Estimates for ideal, clean interfaces

formula	method	work of separation [J/m²]
niobium (110) (Im3̄m) with a HoMg (110) (Pm3̄m) overlayer	estimated r2SCAN+rVV10	2.9